Estimated by a model fitted to DFT

Task: estimate the ML-estimated DFT-HSE06 result for a defect pair of Mo at the Hf position and a F interstitial in monoclinic HfO2 (P2_1/c).
Answer: pair binding energy (energy cost of separating the pair) for neutral defects 2.33 eV